Machine-learning estimates, not calculations

When the 1NN complex of the Te_O substitutional defect with H at an interstitial site in HfO2 (Pca21) is calculated with ML-HSE06 (remark: shallow levels aren't counted), the ε(+5/+3) above the valence band maximum is 1.04 eV.
When Ba on Al's site next to Hf on Al's site in alpha-Al2O3 (R-3c) is calculated with ML-HSE06 (remark: shallow levels aren't counted), the transition level above valence band (+2/+1) is 0.84 eV.